Output of a DFT surrogate for possibly hypothetical materials (not calculations):

With ML-r2SCAN, we obtain for non-crystalline Si0.59Sc0.41O1.05N0.5 (remark: a learned potential made the glass) a per-atom formation energy of -2.57 eV atom⁻¹.
With ML-r2SCAN, we obtain for non-crystalline Si0.6Y0.22Ta0.18O1.12N0.58 (remark: a learned potential made the glass) a per-atom formation energy of -2.40 eV atom⁻¹.
With ML-r2SCAN, we obtain for non-crystalline Al2O3–SiO2–Sc2O3 (45 mol% Al2O3, 47.3 mol% SiO2, 7.6 mol% Sc2O3) (remark: a learned potential made the glass) a per-atom formation energy of -3.11 eV atom⁻¹.
Calculations on non-crystalline Ge7Si12Te75Se6 (at.%) with ML-r2SCAN+D3 (remark: a learned potential made the glass) yield a per-atom formation energy of 0.04 eV atom⁻¹.
Calculations on non-crystalline Ge43As41Sb9Se7 (at.%) with ML-r2SCAN+D3 (remark: a learned potential made the glass) yield a per-atom formation energy of 0.01 eV atom⁻¹.
Calculations on non-crystalline Al2O3–SiO2–La2O3 (70.8 mol% Al2O3, 23 mol% SiO2, 6.2 mol% La2O3) with ML-r2SCAN (remark: a learned potential made the glass) yield a per-atom formation energy of -3.15 eV atom⁻¹.
Calculations on amorphous Ge32Sb68 with ML-r2SCAN+D3 (remark: a learned potential made the glass) yield a per-atom formation energy of 0.01 eV atom⁻¹.
With ML-r2SCAN, we obtain for amorphous Si62Sr22Ta16 oxynitride with 18% N (remark: a learned potential made the glass) a per-atom formation energy of -2.64 eV atom⁻¹.
Calculations on amorphous Si40Al39La21 oxide with ML-r2SCAN (remark: a learned potential made the glass) yield a per-atom formation energy of -3.19 eV atom⁻¹.
With ML-r2SCAN, we obtain for non-crystalline Si0.86Ga0.14O1.17N0.5 (remark: a learned potential made the glass) a per-atom formation energy of -2.20 eV atom⁻¹.
With ML-r2SCAN, we obtain for non-crystalline SrO–Al2O3–SiO2 (62.2 mol% SrO, 22 mol% Al2O3, 15.9 mol% SiO2) (remark: a learned potential made the glass) a per-atom formation energy of -3.18 eV atom⁻¹.
Calculations on non-crystalline Al2O3–SrO–SiO2 (46 mol% Al2O3, 38 mol% SrO, 16.1 mol% SiO2) with ML-r2SCAN (remark: a learned potential made the glass) yield a per-atom formation energy of -3.17 eV atom⁻¹.
With ML-r2SCAN, we obtain for LaSiTaOxNy glass (La:Si:Ta = 46:40:14, O:N = 60:40) (remark: a learned potential made the glass) a per-atom formation energy of -2.52 eV atom⁻¹.
With ML-r2SCAN, we obtain for non-crystalline Si0.56Al0.44O1.04N0.49 (remark: a learned potential made the glass) a per-atom formation energy of -2.32 eV atom⁻¹.
Calculations on non-crystalline MgO–SiO2–TiO2 (55 mol% MgO, 40 mol% SiO2, 5 mol% TiO2) with ML-r2SCAN (remark: a learned potential made the glass) yield a per-atom formation energy of -2.95 eV atom⁻¹.
With ML-r2SCAN, we obtain for non-crystalline Si0.57Mg0.43O1.14N0.29 (remark: a learned potential made the glass) a per-atom formation energy of -2.51 eV atom⁻¹.
Calculations on non-crystalline Si12As4Sb5Te79 (at.%) with ML-r2SCAN+D3 (remark: a learned potential made the glass) yield a per-atom formation energy of 0.07 eV atom⁻¹.
With ML-r2SCAN+D3, we obtain for non-crystalline Ge15Si16Te26Se43 (at.%) (remark: a learned potential made the glass) a per-atom formation energy of -0.18 eV atom⁻¹.
Calculations on non-crystalline Al2O3–SiO2–Y2O3 (32.2 mol% Al2O3, 63 mol% SiO2, 4.8 mol% Y2O3) with ML-r2SCAN (remark: a learned potential made the glass) yield a per-atom formation energy of -3.06 eV atom⁻¹.
With ML-r2SCAN, we obtain for amorphous Si48Al38Sc14 oxide (remark: a learned potential made the glass) a per-atom formation energy of -3.09 eV atom⁻¹.
With ML-r2SCAN+D3, we obtain for non-crystalline Ge17Si12Se71 (at.%) (remark: a learned potential made the glass) a per-atom formation energy of -0.23 eV atom⁻¹.
Calculations on amorphous Si81Ta19 oxynitride with 40% N with ML-r2SCAN (remark: a learned potential made the glass) yield a per-atom formation energy of -2.05 eV atom⁻¹.
With ML-r2SCAN, we obtain for amorphous Sc46Si44Y10 oxide (remark: a learned potential made the glass) a per-atom formation energy of -3.34 eV atom⁻¹.
Calculations on non-crystalline Si0.64Mg0.24Ti0.12O1.19N0.38 with ML-r2SCAN (remark: a learned potential made the glass) yield a per-atom formation energy of -2.45 eV atom⁻¹.